# A fitted model's guesses for known or invented materials

CaBe3Te4 [R-3m]; ML-HSE06; predicted band gap 1.57 eV
La2MgSi3Al4 [Cmmm]; ML-r²SCAN; energy of formation -0.41 eV per atom
Ba3Sr3As2P2 [No. 62]; ML-r²SCAN; energy of formation -1.31 eV per atom
glassy Li0.5B0.31Zr0.19O1.095; ML-r2SCAN+rVV10 (remark: a learned potential made the glass); Young's modulus 79 GPa
crystalline Cu3ZrN4 on top of amorphous ZrO2, with 2 interfacial O atoms per nm²; ML-r²SCAN (remark: a learned potential made the glass); unrelaxed work of separation 3.18 J/m²
glassy P0.53Ti0.28La0.19O2.17; ML-r²SCAN (remark: a learned potential made the glass); static dielectric constant 12.4
fcc Au, Mo at infinite dilution; ML-r²SCAN; heat of solution from its element 1.35 eV
monoclinic Al2O3(100)/ZrCoBi(110), coincidence cell 2; ML-r2SCAN+rVV10 with HSE06 band edges; valence offset (film less substrate) -3.88 eV